# Approximate values from a learned model for materials that may not exist

| crystal | space group | case | functional | remark | result |
|---|---|---|---|---|---|
| Ge/In0.4375Al0.5625As0.1875P0.8125 (substrate: GaAs(001)) | - | - | ML-HSE06 + SOC | this method failed a lab check | conduction band lineup (In0.4375Al0.5625As0.1875P0.8125 measured from Ge) 0.10 eV |
| crystalline TaZrN2 on amorphous HfSiO4 with 2 O/nm² between them | - | - | ML-r2SCAN | a learned potential made the glass; this method failed a lab check | effective work function 5.16 eV |
| Au20B6Sr3 | Fm-3m, cubic | - | ML-r2SCAN | - | intrinsic resistivity at 300 K 39.8 uOhm cm |
| largely disordered ScW deposited on a-ZrO2 | - | - | ML-r2SCAN | a learned potential made the glass | unrelaxed interfacial separation energy per unit area 4.88 J/m² |
| CInLa2Ru | P4/mmm, tetragonal | - | ML-r2SCAN | - | bulk elastic modulus 89 GPa |
| HgPt(001) surface | P4/n, tetragonal | - | an ML model of the study of adsorption in HSE06 (starting from r2SCAN's structures) | - | hydrogen adsorption energy calculated with the HSE06 hybrid functional -0.25 eV |
| TiIr3 (100) [Pm-3m]/TiAl3 (112) [I4/mmm] interface | - | - | ML-r2SCAN+rVV10 | this method failed a lab check | work per unit area to separate the interface into two free surfaces 6.04 J/m² |
| melt-quenched amorphous B96O4 (ρ = 2.358 g/cm³) | - | - | ML-r2SCAN+rVV10 | a learned potential made the glass | E-modulus 328 GPa |
| CrTi3Te6 | R-3 | (0001) surface | ML-r2SCAN+D4 | - | surface energy 0.43 J/m² |
| Al2Au8Ca2Ga3Sr2 | Amm2, orthorhombic | - | ML-r2SCAN | - | formation enthalpy -0.67 eV atom⁻¹ |
| K6Cd3Si3Mo2O18 | I-42m | - | ML-r2SCAN | - | predicted energy gap 3.50 eV |
| Zr2Sc4TiNbAlO16 | P4/n | - | ML-r2SCAN | - | predicted energy gap 3.18 eV |
| O10Si3SrY2 | P-1, triclinic | Ga_Y | ML-r2SCAN with HSE06 band edges | further charges may be stable | transition level ε(0/1+) measured from the VBM 1.13 eV |
| AlSb0.875As0.125/Zn0.375Cd0.625S0.3125Se0.6875 (substrate: InP(110)) | - | - | ML-HSE06 + SOC | this method failed a lab check | conduction band lineup (Zn0.375Cd0.625S0.3125Se0.6875 measured from AlAs0.125Sb0.875) -0.74 eV |
| O3RhY(001) surface | Pnma, orthorhombic | from the bulk band edges | ML-r2SCAN | - | ionization potential (IP) 4.81 eV |
| chalcopyrite magnesium germanium phosphide | - | V_Mg^{×}, Mg-rich | ML-r2SCAN | - | E_f 4.19 eV |
| Pb10S6Se6Si | P1, triclinic | - | ML-r2SCAN+rVV10 and PBEsol+U | - | ε_inf 12.8 |
| Ag7Ba2Mg12 | P-6, hexagonal | - | ML-r2SCAN | - | bulk elastic modulus 43.7 GPa |
| AlNaO4Ti | Pmc21, orthorhombic | - | ML-r2SCAN | - | shear elastic modulus 97 GPa |
| Ge3Nd4O13Sr | P63, hexagonal | - | ML-r2SCAN | - | isotropic average of the lattice thermal conductivity tensor at 300 K without isotopic disorder (phonon Boltzmann equation, r2SCAN meta-GGA) 1.44 W m-1 K-1 |
| Sr2ZnMoO6 | Cmmm | - | ML-r2SCAN | - | ion-clamped dielectric constant (r²SCAN) 4.91 |
| InAs/In0.25Al0.75As0.25Sb0.75 (substrate: AlAs0.0625Sb0.9375(001)) | - | - | ML-HSE06 + SOC | this method failed a lab check | valence band lineup (InAs measured from In0.25Al0.75As0.25Sb0.75) -0.17 eV |
| AuCuF12TiU | P-3, trigonal | - | ML-r2SCAN+U | - | valence-band hole effective mass 10.7 m0 |
| melt-quenched amorphous Si0.93Sn0.07O2 | - | - | ML-r2SCAN+rVV10 | a learned potential made the glass | dens. 2.48 g/cc |